crystal  space group  theory  valence-band linear Rashba/Dresselhaus spin-splitting coefficient [eV Å]
KNa2Cl3  P-3m1  ML-r2SCAN+SOC  0.000
Mn1 Ni1 O12 Rh4  P42/mnm  ML-r2SCAN+SOC  0.000
Ba1 O8 Sc2 Si2  R-3  ML-r2SCAN+SOC  0.000
Cd2 K3 O6 Sb1  C2/m  ML-r2SCAN+SOC  0.000
Ag1 O7 P2 Sc1  P21/c  ML-r2SCAN+SOC  0.000
Be1 Ce1 N4 Sc2  Cmcm  ML-r2SCAN+SOC  0.000
Sr2PdTiO6  P21/c  ML-r2SCAN+SOC  0.000
I6 Li1 Sc1 Sr1  P-31c  ML-r2SCAN+SOC  0.000
Li4 O7 V2  C2/m  ML-r2SCAN+SOC  0.000
As10 In6 O23  Cm  ML-r2SCAN+SOC  0.068
Ni1 O8 Sn6  Fm-3m  ML-r2SCAN+SOC  0.000
Y2NpO6  P-42m  ML-r2SCAN+SOC  0.053